ML estimates for real and hypothetical materials (not simulated directly):

Task: estimate the ML-r2SCAN meta-GGA result for ReRuB4 (P-6m2).
Answer: formation energy -0.33 eV/atom

Q: What does ML-HSE06 with spin–orbit coupling give for a GaAs1−xSbx (x = 0.5)/InAs1−xPx (x = 0.125) heterostructure, (001) orientation, at the in-plane lattice constant of GaAs0.5Sb0.5 (remark: this method failed a lab check)?
A: The VBO (GaAs0.5Sb0.5 − InAs0.875P0.125) is 0.28 eV.

Task: estimate the ML-r2SCAN, quasi-harmonic to first order result for ReP2 (P63/mmc).
Answer: r2SCAN-calculated average linear thermal expansivity at T = 300 K 5.0 ppm/°C

Q: What does ML-r2SCAN+rVV10 give for a (001)-oriented triclinic Li2Tl4Hg3Ge3Te12 surface (P1)?
A: The VBM depth below vacuum is 5.01 eV.

Q: What does ML-r2SCAN meta-GGA give for largely disordered CrHf on amorphous ZrO2 with 2 O/nm² between them (remark: a learned potential made the glass; this method failed a lab check)?
A: The metal gate effective work function is 3.52 eV.

Task: estimate the ML-r2SCAN meta-GGA result for a (301)-oriented tetragonal Sr9In3Rh4Au2 surface (I-4).
Answer: specific surface energy 0.63 J m⁻²

Task: estimate the ML-HSE06 hybrid DFT result for tetragonal Al7VGaP7O32 (I-4).
Answer: electron effective mass 20.3 m_e

Task: estimate the ML-r2SCAN+U and HSE06 result for triclinic BaCaPt3S8 (P-1).
Answer: static dielectric constant 12.6

Task: estimate the ML-r2SCAN+U result for SrCaGa4O8 (P21) (remark: without LO-TO splitting).
Answer: highest phonon wavenumber at q = 0 (without LO–TO splitting) 796 cm-1

Q: What does ML-r2SCAN meta-GGA give for hexagonal Sc4GaCo3Cu3Pd (P-6m2)?
A: The intraband plasma frequency is 2.58 eV.

Task: estimate the ML-r2SCAN+rVV10 result for the (001) surface of Rb2ZnI4 (P21/m) (from the bulk band edges).
Answer: VBM depth below vacuum 5.41 eV

Q: What does ML-HSE06 with spin–orbit coupling give for a Si1−xGex (x = 0.15625)/Si0.78125Ge0.15625Sn0.0625 heterostructure, (001) orientation, at the in-plane lattice constant of Si0.25Ge0.75 (remark: this method failed a lab check)?
A: The VBO (Si0.84375Ge0.15625 − Si0.78125Ge0.15625Sn0.0625) is -0.06 eV.

Q: What does ML-r2SCAN+rVV10 give for trigonal LiK2RhCl6 (P-3m1)?
A: The hole effective mass mp* is 4.0 m_e.

Q: What does an ML model of the study of a defect (r2SCAN, against HSE06's band edges) give for Tm on In's site in ZnIn2SnO6 (R3) (remark: further charges may be stable)?
A: The defect formation enthalpy at mid-gap EF under the growth conditions most favourable to the defect is 0.35 eV.

Q: What does ML-GGA-PBEsol give for orthorhombic VNb3C4 (Cmmm)?
A: The room-temperature resistivity is 27.6 micro-ohm cm.

Task: estimate the ML-RPBE result for a (001)-oriented orthorhombic Hf5Ru6Sb surface (Immm).
Answer: RPBE-calculated nitrogen adsorption energy ΔE_N* -1.01 eV